Surrogate-model predictions for known or invented materials (not calculations):

ML-DFT (r2SCAN) run on GaP (110) contacted by VPt₃ finished: interface energy = 0.52 J/m²
ML-DFT (r2SCAN) run on AlSb (001) contacted by HfGe₂ finished: interface energy = 0.66 J/m²